Machine-learning estimates (not calculations).

ML-r2SCAN predicts that the (100) surface of NaBiTiO4 [P4/nmm] (from the bulk band edges) has a valence band maximum below the vacuum level of 5.34 eV.
ML-r2SCAN+rVV10 with HSE06 band edges predicts that P-4m2 AlGaAs2(001) [zincblende (100)] on Pcca BiGaO3(001) has a ΔE_v (AlGaAs2 relative to BiGaO3) of 2.20 eV.
ML-r2SCAN gives Li2F [P-3m1] an electron-phonon resistivity at 300 K of 14.2 uOhm cm.
ML-r2SCAN+rVV10 gives Mn3PdS8 [P4/nbm] a bulk modulus B of 47.3 GPa.
ML-r2SCAN+rVV10 gives the (210) surface of Ru3Pt [Pm-3n] a surface energy γ of 3.07 J m-2.
ML-r2SCAN+U gives InV(AsO4)2 [C2/m] (at 300 K) a monoisotopic lattice thermal conductivity of 9.3 W/m-K.
ML-r2SCAN gives the LaRu2–F-terminated diamond(001) interface an interfacial energy γ of -3.26 J m-2.
ML-r2SCAN with HSE06 band edges predicts that I incorporated on the Se sublattice in LaCuSe2 [P2_1/c] (in the growth that favours it most) (remark: further charges may be stable) has an energy of defect formation with the Fermi level at the gap centre of 1.37 eV.
ML-r2SCAN+rVV10 gives amorphous Ge42In38Mg20 oxide (remark: a learned potential made the glass) a density of 5.27 g/cm^3.
ML-r2SCAN gives the (001) surface of Y2InO [P4/nmm] a vacuum work function of 3.36 eV.
ML-HSE06 gives amorphous Al79Sc14Ta7 oxide (remark: a learned potential made the glass) a predicted E_g (with band tails) of 5.27 eV.
ML-r2SCAN predicts that the (001) surface of IrPdSb6 [C2/m] has a surface energy γ of 0.74 J m-2.
ML-r2SCAN+rVV10 with HSE06 band edges predicts that the Na2O(110)/Sb(0001) interface has a φ_Bn of 1.22 eV.
ML-r2SCAN, quasi-harmonic to first order gives Be3ReMo2N6 [Pmm2] a mean linear thermal expansion coefficient at 300 K from r2SCAN of 5.1 ppm/°C.
ML-r2SCAN+rVV10 gives the (100) surface of ordered GaAs0.75P0.25 [P-43m] a surface energy γ of 1.15 J m-2.
ML-r2SCAN gives Sc12MnCo8Cu3 [P-3] a formation energy per atom of -0.21 eV per atom.